Estimated by a model fitted to DFT

ML-estimated r2SCAN+rVV10 gives Li(110) on LaPO4(010) (monazite structure) (remark: this method failed a lab check: a work of adhesion's change between two substrates) a work of separation W_sep of 0.81 J m⁻².
ML-estimated r2SCAN+rVV10 predicts that Pm-3m YbHg(100) on Pm-3m HoMg(100) has a work of separation W_sep of 2.63 J m⁻².
ML-estimated r2SCAN+rVV10 gives WN(0001) covered by Hf₃Te₂(001) a work of separation W_sep of 1.36 J m⁻².
ML-estimated r2SCAN+rVV10 predicts that SnSe₂(0001) covered by Ag₃PSe₄(010) has a work of separation W_sep of 0.29 J m⁻².
ML-estimated r2SCAN+rVV10 gives Pm-3m PrB6(111) on R-3c Ni3C(01-12) a work of separation W_sep of 3.16 J m⁻².
ML-estimated r2SCAN+rVV10 gives LaRh(010) covered by Y₂C₃(100) a work of separation W_sep of 1.41 J m⁻².
ML-estimated r2SCAN+rVV10 gives Pnma Ir2Si(010) on R-3 ZnTiO3(10-14) (remark: this method failed a lab check: work of separation) a work of separation W_sep of 1.28 J m⁻².
ML-estimated r2SCAN+rVV10 predicts that YOF(0001) covered by Cu₃Au(111) (remark: this method failed a lab check: work of separation) has a work of separation W_sep of 0.39 J m⁻².